Properties of Fe2.89In0.03Ge1.02Te2
ML-estimated Debye θ: 215 kelvins